Machine-learning estimates, not calculations

Task: estimate the surrogate r²SCAN+rVV10 result for an orthorhombic CrB4 (001)/rhombohedral ZnPtF6 (01-12) junction (remark: this method failed a lab check: work of separation).
Answer: work of separation W_sep 2.03 J m⁻²

Task: estimate the surrogate r²SCAN+rVV10 result for Ir (001) on CrB-type YSi (010) (remark: this method has passed no lab check, and failed one on pairs that react).
Answer: work of separation W_sep 4.02 J m⁻²

Q: What does surrogate r²SCAN+rVV10 give for a tetragonal Pt2Si (100)/trigonal Ti2O (0001) junction?
A: The work of separation W_sep is 4.79 J m⁻².

Task: estimate the surrogate r²SCAN+rVV10 result for Fe (110) on TaN (110) (rock salt type) (remark: this method has passed no lab check, and failed one on pairs that react).
Answer: work of separation W_sep 4.22 J m⁻²